# Output of a DFT surrogate for known or invented materials (not first-principles results)

| Crystal | Space group | Method | Best-axis ρλ [×10⁻¹⁶ Ω m²] |
|---|---|---|---|
| AlSr$_5$As$_2$ | I4/mcm | ML-r2SCAN | 107 |
| RuPd$_{44}$Fe$_{15}$Ga$_6$Be | I4/mmm | ML-r2SCAN | 15.9 |